Predictions of a model fitted to DFT for materials that may not exist.

Q: What does ML-DFT-r2SCAN give for Nb5Cu4Sn18Bi2Mo [#8]?
A: The interband contribution to ε2 at 1 eV is 39.8.

Q: What does ML-DFT-r2SCAN give for NV4Cr5 [P4/mmm]?
A: The maximum plasma frequency is 4.77 eV.